Surrogate-model predictions

hexagonal La10Si8O3(10-10) deposited on rhombohedral La4Ti3O12(01-12) by ML-r²SCAN+rVV10 (remark: this method failed a lab check: work of separation) -> interface separation energy 1.6 J/m^2
Pm-3m ScAl3(100) on P4/mmm NbRu(101) by ML-r²SCAN+rVV10 -> interface separation energy 3.8 J/m^2
Al-terminated 211 MAX-structured Ti2AlN(0001) covered by Fe(110) by ML-r²SCAN+rVV10 (remark: this method has passed no lab check, and failed one on pairs that react) -> work of interfacial separation per unit area 3.9 J/m^2
Fm-3m Cu(110) on F-43m SiC(110) by ML-r²SCAN+rVV10 (remark: this method failed a lab check: work of separation) -> interface separation energy 2.9 J/m^2
Fm-3m Al(111) on Pm-3n W(111) by ML-r²SCAN+rVV10 -> interface separation energy 4.9 J/m^2
trigonal HfTe2(0001) deposited on cubic RbAu(110) by ML-r²SCAN+rVV10 (remark: this method failed a lab check: work of separation) -> interface separation energy 0.4 J/m^2